Neural-network predictions for possibly hypothetical materials.

orthorhombic GaSn2Br5 (gallium tin bromide) in Cmcm, #63 by ML-r2SCAN and HSE06 => birefringence δ 0.235
tetragonal Cs2NpF8 (cesium neptunium fluoride) in I4/mmm, #139 by ML-r2SCAN+U and HSE06 => birefringence δ 0.027
orthorhombic LaAs3O9 in C222_1, #20 by ML-HSE06 => birefringence δ 0.047
Hg2GeSnN4 in I-4 by ML-r2SCAN => birefringence δ 0.070
triclinic Li4Ho2GaAg6Br17 in P-1, #2 by ML-r2SCAN and r2SCAN+rVV10 => birefringence δ 0.046
rhombohedral CsCd(NO2)3 in R3, #146 by ML-HSE06 => birefringence δ 0.006
tetragonal Sr3Co(SeO3)4 in I4_1/a, #88 by ML-HSE06 => birefringence δ 0.026
rhombohedral ordered K0.5Na0.5Ba3TaO6 in R-3c, #167 by ML-HSE06 => birefringence δ 0.019
La2CoSbO7 in P312 by ML-HSE06 => birefringence δ 0.081
rhombohedral YInO3 (yttrium indium oxide) in R-3c, #167 by ML-HSE06, of the electrons alone, at long wavelengths => birefringence δ 0.073
monoclinic CsGa6Sb7 (cesium gallium antimonide) in P2_1, #4 by ML-HSE06 => birefringence δ 0.194
NiGeO3 in C2/c by ML-r2SCAN+U and HSE06 => birefringence δ 0.046
rhombohedral HgMoF6 (mercury molybdenum fluoride) in R-3, #148 by ML-HSE06 => birefringence δ 0.036
orthorhombic Y2CrTeO8 in Cmmm, #65 by ML-HSE06 => birefringence δ 0.321
HgAl4P4S in R3m by ML-r2SCAN => birefringence δ 0.109
Zr2N2S in P-3m1 by ML-r2SCAN => birefringence δ 0.036
triclinic BaAs2F12 in P-1, #2 by ML-r2SCAN, of the electrons alone, at long wavelengths => birefringence δ 0.011
orthorhombic Mn2GeO4 in Amm2, #38 by ML-HSE06 => birefringence δ 0.038
tetragonal HgS5 (mercury sulfide) in P-4b2, #117 by ML-r2SCAN => birefringence δ 0.344
monoclinic Ga3Am(BO3)4 in C2, #5 by ML-HSE06 => birefringence δ 0.064
tetragonal BiHgSiS4 in P4/nnc, #126 by ML-r2SCAN, of the electrons alone, at long wavelengths => birefringence δ 0.167
orthorhombic ZrO(SeO3) in P2_12_12_1, #19 by ML-r2SCAN, of the electrons alone, at long wavelengths => birefringence δ 0.120
monoclinic Ba3Al2N4 (barium aluminum nitride) in P2_1/c, #14 by ML-r2SCAN => birefringence δ 0.074
K2NpO4 in P212121 by ML-HSE06 => birefringence δ 0.044
monoclinic SrY4Si5O17 in P2_1/m, #11 by ML-r2SCAN => birefringence δ 0.027
orthorhombic Y2AlSbO7 in Imma, #74 by ML-r2SCAN+U and HSE06 => birefringence δ 0.021
rhombohedral Pr2(SO4)3 in R-3c, #167 by ML-HSE06 => birefringence δ 0.018
NaBi3Te5 in C2/m by ML-r2SCAN, of the electrons alone, at long wavelengths => birefringence δ 1.057
orthorhombic Ba2CeO4 (barium cerium oxide) in Pbam, #55 by ML-r2SCAN => birefringence δ 0.122
orthorhombic ordered Ga0.2Al0.8Sb in Imm2, #44 by ML-HSE06 => birefringence δ 0.005
Cs2Mn3Cl8 in R-3m by ML-HSE06 => birefringence δ 0.026
Al2CrSeO8 in Cmmm by ML-r2SCAN and HSE06 => birefringence δ 0.439